| Crystal | Method | Remark | Effective work function (EWF) [eV] |
|---|---|---|---|
| BaTi gate electrode on a-Al$_{2}$O$_{3}$ | ML-r²SCAN | a learned potential made the glass; this method failed a lab check | 3.24 |
| crystalline SrN gate electrode on a-HfSiO$_{4}$ | ML-r²SCAN | a learned potential made the glass; this method failed a lab check | 3.76 |
| IrPt on amorphous Al2O3 with 2 O/nm² between them | ML-r²SCAN | a learned potential made the glass; this method failed a lab check | 5.62 |
| AlPd gate electrode on a-Al$_{2}$O$_{3}$ | ML-r²SCAN | a learned potential made the glass; this method failed a lab check | 4.18 |
| crystalline Y on amorphous Al2O3 with 4.5 O/nm² between them | ML-r²SCAN | a learned potential made the glass; this method failed a lab check | 3.21 |
| VSi gate electrode on a-HfO$_{2}$ | ML-r²SCAN | a learned potential made the glass; this method failed a lab check | 4.02 |
| Os$_{3}$Ba gate electrode on a-ZrO$_{2}$ | ML-r²SCAN | a learned potential made the glass; this method failed a lab check | 3.57 |
| SbRu on amorphous HfO2 | ML-r²SCAN | a learned potential made the glass; this method failed a lab check | 4.67 |